None of the values below was calculated or measured; each is a machine-learned estimate of what the named method would yield. Some random noise has been added.

The surrogate HSE prediction for the binding energy (positive if they attract) (between neutral defects) of W on Ga's site next to interstitial F in β-Ga2O3 (C2/m) is 2.7 eV.
The short answer is that the surrogate r2SCAN+rVV10 interfacial work of separation for the interface between NiAl(110) and rock salt-structured VC(001) containing 7.8e14 F atoms per square centimetre (remark: this method has passed no lab check, and failed one on pairs that react) is 1.0 J/m^2.
Q: What is the surrogate r²SCAN relaxed separation work (lower of the values for leaving the impurity on the film or on the substrate) for rhombohedral trifluoride-structured AlF3(01-12) covered first with C impurities at 8.3e14 cm⁻² and then with Pb(111) (remark: not checked against measurements)? A: 0.55 J/m^2.
Our surrogate r2SCAN+rVV10 estimate of the relaxed separation work (lower of the values for leaving the impurity on the film or on the substrate) for Hf(0001) deposited over S at 1/4 monolayer coverage on rock salt-structured LiCl(001) (remark: this method failed a lab check: a work of adhesion's change between two substrates) is 0.3 J/m^2.
Modelling the TiAl(101)/Ti-terminated Mn5Si3-structured Ti5Si3(10-11) stack with 1.1e15 atoms/cm² of F between the layers (remark: not checked against measurements) with surrogate r²SCAN, one finds that the separation energy per unit area (after relaxation, impurity kept on the side that minimizes the energy) is 0.97 J/m^2.
The entry for the Ba(110)-on-rock salt-structured MgO(001) interface carrying 2.8 S atoms per square nanometre (remark: not checked against measurements) records the surrogate r²SCAN relaxed work of separation (impurity left on the energetically preferred surface) as 0.1 J/m^2.
[surrogate r2SCAN+rVV10] The relaxed film-substrate work of separation for the RuAl(110)/rock salt-structured NaCl(110) boundary decorated with O at an areal density of 13.7 nm^-2 (remark: this method failed a lab check: a work of adhesion's change between two substrates) is 0.69 J/m^2.
For the In-Sn pair (In(Si)–Sn(Si)) in zinc-blende SiGe (No. 216, ordered alloy phase), the surrogate HSE pairing energy for neutral pair from neutral constituents (positive if bound) is 0.5 eV.
For a system consisting of an interface between a-ErLaO3 and Si(001) containing B at an interstitial site (remark: an idealized interface; a learned potential made the glass), the surrogate r²SCAN segregation energy (minimum dopant energy over interface sites minus its energy within the semiconductor) is about -5.6 eV.
